Q: What does ML-r2SCAN meta-GGA give for the V<sub>Ge</sub>[0] defect in La<sub>5</sub>Al<sub>2</sub>Ge in #55 (germanium chemical potential at its upper limit)?
A: The change in total magnetic moment is 0.04 Bohr magnetons.